Crystal	Space group	Method	Result
I-42d CuGaS2(101) on Fm-3m K2Te(110)	-	ML-r2SCAN+rVV10	minimum distance across the interface d_min 2.52 Å
monoclinic Sr₂LaIrO₆	P2₁/c, monoclinic	ML-r²SCAN	phonon free energy F_ph(50 K) 51.8 meV/atom